1. rhombohedral dysprosium tantalum carbide (DyTaC2) (R-3m): ML-r2SCAN, quasi-harmonic to first order r²SCAN orientation-averaged coefficient of linear thermal expansion at 300 K 6.9 ppm/°C
2. amorphous B63Al33Zn4 oxide: ML-r2SCAN meta-GGA (remark: a learned potential made the glass) static dielectric constant 5.13
3. (0001)-oriented hexagonal CsInC2N2 surface (P63/mmc): ML-r2SCAN meta-GGA specific surface energy 0.12 J m⁻²
4. P63/mmc C(0001) on top of P4mm BaTiO3(100): ML-r2SCAN+rVV10 with HSE06 band edges (remark: this method failed a lab check) Schottky barrier height for electrons 0.94 eV
5. glassy Si0.55B0.45O0.693N0.721: ML-r2SCAN meta-GGA (remark: a learned potential made the glass) static dielectric constant 5.21
6. BiGa2AlTe6 (C2/c): ML-r2SCAN+rVV10 (remark: without LO-TO splitting) ω_max(Γ) 329 1/cm
7. orthorhombic lutetium iridium boride (LuIrB2) (Pnma), (100) surface: ML-r2SCAN meta-GGA specific surface energy 2.46 J m⁻²
8. bilayer HfSbBr: ML-r2SCAN+rVV10 (remark: this method failed a lab check) interlayer separation energy 0.280 J m⁻²
9. tetragonal lanthanum indium sulfide (La5InS4) (I4/m), (100) surface: ML-DFT (PBEsol) specific surface energy 0.80 J m⁻²
10. orthorhombic zinc chromium tin sulfide (ZnCrSnS4) (Imma): ML-r2SCAN+rVV10 enthalpy of formation -0.78 eV atom⁻¹
11. triclinic ordered K0.25Rb1.75MgAgCl5 (P-1): ML-HSE06 hybrid DFT estimated bandgap energy 4.49 eV
12. orthorhombic hafnium gallium nitride (Hf2GaN) (Cmcm), (150) surface: ML-r2SCAN meta-GGA specific surface energy 1.68 J m⁻²
13. tetragonal magnesium indium telluride (MgIn2Te4) (I-4): ML-HSE06 hybrid DFT low-frequency dielectric constant 10.0
14. Ni6GeO8 (Fm-3m): ML-HSE06 hybrid DFT estimated bandgap energy 4.45 eV
15. TiO(SO4) (P212121): ML-r2SCAN meta-GGA modulus of rigidity 40.6 GPa
16. Pm-3m LaPd3(111) on top of Fd-3m MgSc2S4(100): ML-r2SCAN+rVV10 with HSE06 band edges (remark: this method failed a lab check) Schottky barrier height for electrons 0.34 eV
17. monoclinic TiSeO4 (P21/m): ML-r2SCAN meta-GGA isotropic average of the lattice thermal conductivity tensor at 300 K without isotopic disorder (phonon Boltzmann equation, r2SCAN meta-GGA) 3.7 W/(m K)
18. In0.0625Ga0.9375As0.625Sb0.375/CdxMg1−xS (x = 0.5625) heterostructure on InP(110): ML-HSE06+SOC (remark: this method failed a lab check) ΔE_v (In0.0625Ga0.9375As0.625Sb0.375 relative to Cd0.5625Mg0.4375S) 2.13 eV
19. cubic Nb-V-Mo compound NbVMo2 (Fm-3m): ML-r2SCAN meta-GGA enthalpy of formation -0.09 eV atom⁻¹
20. Sc6ZrAl (Cmmm): ML-r2SCAN meta-GGA plasma frequency 1.88 eV
21. orthorhombic Cs3Li2YCuSe2S3 (Pmmn): ML-r2SCAN meta-GGA isotropic average of the lattice thermal conductivity tensor at 300 K without isotopic disorder (phonon Boltzmann equation, r2SCAN meta-GGA) 1.24 W/(m K)
22. hexagonal scandium (Sc) (P63/mmc), isolated Sn impurity: ML-r2SCAN meta-GGA impurity solution energy relative to its pure element -1.77 eV
23. Na6Mn2O7 (P-1), neutral Na vacancy, Na-rich: ML-r2SCAN meta-GGA formation enthalpy 2.90 eV
24. Pm-3m CsBr(110) on Pbam PbZrO3(100): ML-r2SCAN+rVV10 with HSE06 band edges ΔE_v (CsBr relative to PbZrO3) -1.07 eV